Dy2CoS2O14Se2 in P-1 (at 300 K) was studied in ML-r²SCAN+U, where its percentage share of four-phonon interactions in the scattering of heat-conducting phonons equals 29.4.

hafnium tantalum gallium nitride (Hf3Ta3Ga2N11) in P-4 (at 300 K) was studied in ML-DFT-r2SCAN, where its percentage share of four-phonon interactions in the scattering of heat-conducting phonons equals 7.7.